Output of a DFT surrogate:

ML-r²SCAN run on Mo4N2AsS (P-6m2) finished: Θ_D = 545 K
ML-r²SCAN run on NdTa2HfC4 (No. 65) finished: Θ_D = 539 K
ML-r²SCAN run on Cu2KH3Se2O10 (No. 139) finished: Θ_D = 408 K
ML-r²SCAN run on AlSrGeH (No. 156) finished: Θ_D = 406 K